Properties predicted by machine learning for real and hypothetical materials

OsSeS [P213], Os vacancy, in the growth that favours it most; ML-r2SCAN+rVV10 with HSE06 band edges (remark: further charges may be stable); formation energy with the Fermi level at midgap 1.72 eV
InP [F-43m], N on P's site; an ML model of the study of a defect (r2SCAN+rVV10, against HSE06's band edges) (remark: further charges may be stable); ΔE_f of the defect at midgap under optimal growth conditions for its formation 1.57 eV
BeCd4S5 [I-4], I(S), under the most favorable growth conditions for the defect; ML-r2SCAN with HSE06 band edges (remark: further charges may be stable); formation energy with the Fermi level at midgap 0.29 eV
SeTe3Zn4 [P-43m], Li(Zn), under the most favorable growth conditions for the defect; ML-r2SCAN+rVV10 with HSE06 band edges (remark: further charges may be stable); formation energy with the Fermi level at midgap -0.07 eV